Neural-network predictions for known or invented materials (not first-principles results):

* Ra<sub>8</sub>LaRh<sub>7</sub>F<sub>40</sub>(010) surface (space group P-1): ML-DFT-r2SCAN specific surface energy 0.4 J/m2
* LaGaTiO<sub>5</sub> (space group C2/c): ML-DFT-r2SCAN mean linear CTE at 300 K 7 ppm/K
* Cs<sub>5</sub>Ga<sub>5</sub>Te<sub>3</sub>Se<sub>7</sub> (space group P-1): ML-DFT-r2SCAN static dielectric constant κ 8
* BaMgPt<sub>2</sub>O<sub>6</sub>(001) surface (space group Pm): ML-r2SCAN+rVV10 ionization potential (IP) 2.4 eV
* Rb<sub>3</sub>GaSb<sub>2</sub> (space group Ibam): ML-DFT-r2SCAN shear modulus μ 7 GPa
* SrNb2O6 (space group Pbam), Sr migration by the interstitial mechanism, charge: 2, path: the easiest: ML-HSE06 on a learned potential's paths migration energy ΔE<sub>m</sub> 2.9 eV
* K<sub>2</sub>O (110)/GaSb (111)A: ML-r2SCAN+rVV10 with HSE06 band edges valence-band edge of K<sub>2</sub>O above that of GaSb -2.3 eV
* MgS<sub>1−x</sub>Se<sub>x</sub> (x = 0.6875)/Al<sub>0.1875</sub>Ga<sub>0.8125</sub>As<sub>0.0625</sub>Sb<sub>0.9375</sub> heterostructure grown on InP(110): ML-HSE06 with spin–orbit coupling (remark: this method failed a lab check) conduction-band edge of Al<sub>0.1875</sub>Ga<sub>0.8125</sub>As<sub>0.0625</sub>Sb<sub>0.9375</sub> above that of MgS<sub>0.3125</sub>Se<sub>0.6875</sub> -0.1 eV
* SrSn<sub>x</sub>Ti<sub>1−x</sub>O<sub>3</sub> (x = 0.5)/Sr<sub>0.5</sub>Pb<sub>0.5</sub>Hf<sub>0.5</sub>Ti<sub>0.5</sub>O<sub>3</sub> heterostructure grown on SrTiO<sub>3</sub>(001): an ML model of a dielectric-dependent hybrid with spin–orbit coupling (remark: this method failed a lab check) valence-band edge of SrSn<sub>0.5</sub>Ti<sub>0.5</sub>O<sub>3</sub> above that of Sr<sub>0.5</sub>Pb<sub>0.5</sub>Hf<sub>0.5</sub>Ti<sub>0.5</sub>O<sub>3</sub> -1.3 eV
* a-Si-Al-Zr-O (cation ratio Si:Al:Zr = 58:28:14): ML-r2SCAN+rVV10 (remark: a learned potential made the glass) mass density 2.8 g/cc
* Sc<sub>2</sub>Ni<sub>3</sub>Sn<sub>10</sub>C<sub>3</sub> (space group P3): ML-DFT-r2SCAN estimated E<sub>gap</sub> 0.0 eV
* ZnS (001) covered by NbRh: ML-r2SCAN with HSE06 band edges (remark: this method failed a lab check) E<sub>c</sub> − E<sub>F</sub> at the interface 1.1 eV
* Rb3Tb2DyTe6 (space group C2/m): ML-DFT-r2SCAN r2SCAN electronic dielectric constant 5.8
* ordered Hg<sub>0.5</sub>Zn<sub>0.5</sub>O (space group Cm), Zn-on-O antisite defect (Zn<sub>O</sub>): ML-DFT-HSE06 (remark: further charges may be stable) acceptor level (-/0) above E<sub>v</sub> 1.7 eV
* GaS (0001)/NaInSe<sub>2</sub> (10-14): ML-r2SCAN+rVV10 with HSE06 band edges valence-band edge of GaS above that of NaInSe<sub>2</sub> -0.5 eV
* BaNbCuGaO<sub>3</sub>Se (space group P4/nmm): ML-HSE06+D3 formation energy from the elements -2.0 eV per atom